Estimates from a network trained on simulations (not first-principles results).

When bilayer CrSbO4 is calculated with ML-r²SCAN+rVV10 (remark: this method failed a lab check), the work of separation W_sep is 0.443 J/m2.
We ran an ML model of the study of a defect (r²SCAN, against HSE06's band edges, with one trapped carrier's self-interaction removed) on a phosphorus-for-selenium substitution in NaPtRhSe4 [Pnma, orthorhombic] (remark: further charges may be stable) and found that its defect formation energy for a midgap Fermi level, minimized over the allowed atomic chemical potentials is 1.13 eV.
We ran an ML model of a dielectric-dependent hybrid + SOC on the Ba0.5Sr0.5Sn0.5Ti0.5O3/KNbO3 heterojunction on SrHf0.5Ge0.5O3(001) (remark: this method failed a lab check) and found that its hole barrier from Ba0.5Sr0.5Sn0.5Ti0.5O3 into KNbO3 is -0.33 eV.
We ran ML-HSE06 on B vacancy in Ag2GaBSe4 [I-4] (remark: further charges may be stable) and found that its (+1/0) charge transition level above the VBM is 0.36 eV.
We ran ML-r2SCAN on BaSi [Cmcm] and found that its bulk resistivity at room temperature is 64 μΩ·cm.
We ran ML-r²SCAN+rVV10 with HSE06 band edges on fcc Ag(111) on top of InSe(0001) (P-6m2) (remark: this method failed a lab check) and found that its n-type Schottky barrier is -0.27 eV.
We ran ML-r2SCAN on Ti in Ir at 900 K and found that its free energy of grain boundary segregation is -0.19 eV.
We ran ML-r²SCAN+rVV10 with HSE06 band edges on a magnesium-on-selenium antisite defect in Mg2GeSe4 [I-4, tetragonal] (in the growth that favours it most) (remark: further charges may be stable) and found that its midgap formation energy is 2.95 eV.
When Ba2Pd10H [Cmm2] is calculated with ML-r2SCAN, the incompressibility is 111 GPa.
We ran ML-r²SCAN with hybrid band edges on a monolayer WSe2 channel with an a-Ti0.7Zr0.3O2 dielectric (remark: a learned potential made the glass; this method failed a lab check) and found that its electron barrier from WSe2 into Ti0.7Zr0.3O2 is -0.08 eV.
We ran ML-r²SCAN+rVV10 on R-3m NaErS2(0001) on P42/mnm SnO2(110) (remark: this method failed a lab check) and found that its W_sep is 0.54 J/m2.
When a-La40Ge5Si16Sb39 (at.%) is calculated with ML-r²SCAN+rVV10 (remark: a learned potential made the glass), the density ρ is 6.05 g/cm^3.